Estimates, from a fitted model

Columns: ML-estimated band gap E_g [electronvolts]; ML-estimated thermal conductivity κ [W/(m K)]
rubidium hexabromoplatinate(IV): 1.8 0.65
Cs1.6Rb0.4NaFeBr6: 1.8 0.68
Mg0.05Ga1.95O3: 5.1 10
tetragonal Cu2HgSnSe3.96S0.04 [I-42m]: 0.57 1.5
CsPr6TaWO15: 3.6 1.1
KPt3Br4F9: 1.8 1.2
Ag2WSe4 [I-42m]: 1.6 1.1
Mn3Sb2(VSe4)4: 0.66 1.3
Sb1.98Cr0.02Te3: 0.27 1.3
Mo0.26W0.74S1.6Se0.4: 2.0 42
AgP2FeSe6: 1.3 1.8
CsLi2BiS3: 2.1 0.60
hexagonal Ga0.98B0.02N [P6_3mc]: 3.4 58
Ge0.24Sn0.76S: 1.3 0.9
RbTbTe2: 2.2 1.5
Cs2ZrSi8N6O10: 5.5 3.8